| formula | method | remark | electron barrier from the first layer into the second [eV] |
|---|---|---|---|
| GaAs–MgS0.875Te0.125 heterointerface grown on Ge(110) | ML-HSE06 with spin–orbit coupling | this method failed a lab check | 0.48 |